formula & symmetry & method & ħω_p,min [eV] \\
\hline
Sr3Pd2As4 & C2/m & ML-DFT (r2SCAN) & 1.42 \\
IrNiP & No. 189 & ML-DFT (r2SCAN) & 2.68 \\
Ag6Al8Sc4Sr5 & No. 99 & ML-DFT (r2SCAN) & 1.32 \\
Ti7CrAsPd8 & No. 129 & ML-DFT (r2SCAN) & 2.01 \\
RhNi2Ti3 & No. 10 & ML-DFT (r2SCAN) & 2.62 \\
NbHfRh2 & No. 139 & ML-DFT (r2SCAN) & 4.55 \\
InLa4Se6 & No. 63 & ML-DFT (r2SCAN) & 0.48 \\
Au4Ag2Pt3 & No. 8 & ML-DFT (r2SCAN) & 4.40 \\
CoRu2Nd3 & No. 123 & ML-DFT (r2SCAN) & 3.10 \\
Pt2BaLi & No. 62 & ML-DFT (r2SCAN) & 1.58 \\
Au4Ru4Mo & No. 1 & ML-DFT (r2SCAN) & 2.70 \\
Ga3SnPd4Sr2 & No. 115 & ML-DFT (r2SCAN) & 3.29 \\
Mn2NbTi2 & No. 63 & ML-DFT (r2SCAN) & 2.65 \\
Hf2CoLaC4 & No. 63 & ML-DFT (r2SCAN) & 1.48 \\
BaSrGe3 & Cmmm & ML-DFT (r2SCAN) & 1.71 \\
AlZnAu6Sr2 & No. 12 & ML-DFT (r2SCAN) & 3.37 \\
GaZnTi4N2 & No. 187 & ML-DFT (r2SCAN) & 2.01 \\
CoNiTiNb & No. 47 & ML-DFT (r2SCAN) & 3.74 \\
CsBi2F8 & C2/m & ML-DFT (r2SCAN) & 0.67 \\
Y2Pt3Ge5 & Ibam & ML-DFT (r2SCAN) & 2.42 \\
Bi3PbIn4 & No. 140 & ML-r²SCAN+rVV10 & 3.54 \\
InPt8La3 & No. 160 & ML-DFT (r2SCAN) & 2.70 \\
Y2AlS & R-3m & ML-DFT (r2SCAN) & 3.25 \\
CaCoCr & No. 194 & ML-DFT (r2SCAN) & 1.28 \\